Approximate values from a learned model for possibly hypothetical materials (not simulated directly)

| formula | space group | system | method | remark | ε(+1/0) − Ev [eV] |
|---|---|---|---|---|---|
| PrOBr | P4/nmm | S on Br's site | ML-r2SCAN+rVV10 with HSE06 band edges | further charges may be stable; 4f levels left out | 1.4 |
| Ta₄Co₅As₅ | I4̄ | O incorporated on the As sublattice | ML-HSE06 | further charges may be stable | 0.7 |
| CsAsBrF₃ | P1̄ | vacant F site | ML-DD-RSH-CAM | further charges may be stable | 3.8 |
| V₂O₃(SeO₃)₂ | P2₁/c | Nb incorporated on the vanadium sublattice | ML-HSE06 | further charges may be stable | 0.8 |
| Li₂MgSnS₄ | I4̄ | S antisite on the Sn site | ML-HSE06 | further charges may be stable | 1.3 |
| CaMg₃SiN₄ | I4₁/a | Nb incorporated on the Si sublattice | ML-r2SCAN with HSE06 band edges | further charges may be stable | 3.1 |
| ScSbSe₃ | P2₁/m | F incorporated on the Se sublattice | ML-HSE06 | further charges may be stable | 0.7 |
| La₂(CN₂)₃ | R3̄c | Zr incorporated on the La sublattice | ML-HSE06 | further charges may be stable | 3.8 |
| Cu3VTe4 | P-43m | W on V's site | ML-HSE06 | further charges may be stable | 0.8 |
| Mg₂CdTe₃ | Cc | Al incorporated on the Mg sublattice | ML-r2SCAN+rVV10 with HSE06 band edges | further charges may be stable | 2.6 |
| In₆WO₁₂ | R3̄ | In self-interstitial | ML-DD-RSH-CAM | further charges may be stable | 4.6 |
| As₂K₄O₉ | P3̄c1 | vacant O site | ML-DD-RSH-CAM | further charges may be stable | 3.3 |
| AgPtO₂ | P2/m | N incorporated on the O sublattice | ML-r2SCAN with HSE06 band edges | further charges may be stable | 0.2 |
| Nb₂S₉ | P1̄ | H in an interstitial position | ML-HSE06 | further charges may be stable | 0.3 |
| Na₃AgPu₂S₆ | C2/m | Na self-interstitial | ML-HSE06 | further charges may be stable | 1.1 |
| magnesium orthosilicate | Imma | F incorporated on the O sublattice | ML-r2SCAN with HSE06 band edges | further charges may be stable | 6.4 |
| Ca2GeO4 | Pnma | Li on Ca's site | ML-DD-RSH-CAM | further charges may be stable | 1.7 |
| aluminum nitride | P4₂/mnm | Sr incorporated on the Al sublattice | ML-HSE06 | further charges may be stable | 0.6 |
| Sc₅Rh₅Se₆O₉ | P1 | K incorporated on the Sc sublattice | ML-DD-RSH-CAM | further charges may be stable | 0.1 |
| RbSi₃BP₄ | P2₁/m | P self-interstitial | ML-r2SCAN with HSE06 band edges | further charges may be stable | 0.8 |
| Cs₇K₂Ac₂AgBi₄O₁₄ | P1̄ | K self-interstitial | ML-r2SCAN with HSE06 band edges | further charges may be stable | 2.8 |
| scandium trifluoride | Pm3̄m | H in an interstitial position | ML-HSE06 | further charges may be stable | 6.5 |
| As₄Se₂S₃ | C2/c | Se antisite on the As site | ML-r2SCAN with HSE06 band edges | further charges may be stable | 0.7 |
| sodium orthoantimonate | P2/c | vacant O site | ML-r2SCAN with HSE06 band edges | further charges may be stable | 2.4 |